Q: What does ML-r2SCAN meta-GGA give for the (230) facet of orthorhombic Li₂CuCoO₄ [#31]?
A: The surface energy is 0.77 J/m².

Q: What does ML-r2SCAN meta-GGA give for orthorhombic Gd₂Ti₃Fe₂Si₂Au₄ [#65]?
A: The shear modulus is 53 GPa.